Surrogate-model predictions

{"compound": "monoclinic hafnium oxide", "system": "defect pair of a Ca-for-Hf substitution and a P-for-O substitution (CaHf–PO)", "method": "estimated HSE", "remark": "shallow levels aren't counted", "transition level above valence band (-1/-3) [eV]": 3.21}
{"compound": "β-Ga2O3", "space_group": "C2/m", "system": "interstitial Ga next to interstitial Ni", "method": "ML-HSE", "remark": "shallow levels aren't counted", "transition level above valence band (+3/+1) [eV]": 3.52}